ML-DFT (r2SCAN) predicts that Y2PtAuO4 [Amm2] has a bulk modulus of 129 GPa.

ML-DFT (r2SCAN) predicts that Ni6Au [I4/mmm, #139] has a bulk modulus of 198 GPa.

ML-DFT (r2SCAN) predicts that W3C2 [Pnma, #62] has a bulk modulus of 329 GPa.

ML-DFT (r2SCAN) predicts that Y2Ni3AgSi4 [P-4m2] has a bulk modulus of 139 GPa.

ML-r²SCAN+rVV10 gives Rb2Te3 [Cmc21] a bulk modulus of 16 GPa.

ML-DFT (r2SCAN) predicts that SrIn4GaSn2 [Pmmm] has a bulk modulus of 41 GPa.

ML-DFT (r2SCAN) gives Ag2SbO2(PO4) [C2/m] a bulk modulus of 75 GPa.

ML-DFT (r2SCAN) predicts that AcCrZr2N4 [Cmcm, #63] has a bulk modulus of 182 GPa.

ML-r²SCAN+rVV10 predicts that ZrNbMoS5 [P3, #143] has a bulk modulus of 50 GPa.

ML-DFT (r2SCAN) predicts that Rb2YSbSe2S2 [R-3m, #166] has a bulk modulus of 42 GPa.

ML-DFT (r2SCAN) gives CaRh2B2N [Pm, #6] a bulk modulus of 192 GPa.

ML-DFT (r2SCAN) predicts that MoCu2 [Immm, #71] has a bulk modulus of 208 GPa.

ML-DFT (r2SCAN) gives Nb4V2Sn5 [Ibam, #72] a bulk modulus of 123 GPa.

ML-r²SCAN+rVV10 gives Ba10Ca11SbAs7P12 [Cmc2_1, #36] a bulk modulus of 44 GPa.

ML-DFT (r2SCAN) predicts that SrY2Zn10O10 [I4/mmm, #139] has a bulk modulus of 121 GPa.

ML-DFT (r2SCAN) predicts that La2Zn10Si7As7P11 [Cc, #9] has a bulk modulus of 79 GPa.